Machine-learning estimates for materials that may not exist (not calculations).

[ML-r2SCAN with HSE06 band edges] Ag3In contact on c-BN(110) (remark: this method failed a lab check): n-SBH = 1.98 eV
[ML-r2SCAN with HSE06 band edges] NiP contact on 6H-SiC(000-1) (remark: this method failed a lab check): n-SBH = 1.02 eV
[ML-r2SCAN with HSE06 band edges] TiGa3 contact on O-terminated diamond(100) (remark: this method failed a lab check): n-SBH = 2.97 eV
[ML-r2SCAN with HSE06 band edges] HfNi2Si2 contact on Si(110) (remark: this method failed a lab check): n-SBH = 0.51 eV